Estimates, from a fitted model

For each compound: ML-estimated electrical resistivity [μΩ cm]; ML-estimated average volume per atom [Å³/atom]
HfCuP₂: 70 15.71
CeRh2Al2C: 80 15.60
GeCu₂: 13 13.33
Ti₆Pd₁₆Ge₇: 230 15.03
HfSbS: 90 21.3
CeCo₂B₂C: 50 11.09
TiNbZrHfC₄: 50 11.81
P42/mnm EuPd4P2: 100 16.53
Fe₃PtN: 110 11.67
Eu₀.₈Sm₀.₂CoAs₂: 180 19.50
TbSn2Rh2: 44 19.95
BaCdSi: 150 29.3
BaNi₄: 61 16.03
I-4 Hf3Sb: 190 21.6
Mg(FeB)2: 100 10.03
F-43m EuRu2: 74 18.30
Im3̄m V₀.₉₈Mn₀.₀₂: 28 13.77
Bi₃Re₃Ge₁₁: 110 19.28
P-1 Pr4B3C4: 77 15.40
Nb5S4: 110 16.95
MoPd₃: 26 14.58
GdPd₂As₂: 48 18.09
YZnCu4: 21 15.00
Ta₃Si: 100 16.65
CoIr₂B₂: 72 10.33
Pr₅H₃: 100 22.9
N4NbPTiZr: 120 11.17
Yb₂Pt: 50 26.1
EuMnAsO: 900 18.57
Pr2CuO: 90 21.2
ScGeMo₀.₀₈Au₀.₉₂: 90 18.20
Ni₁.₈₈Rh₀.₁₂As: 90 12.57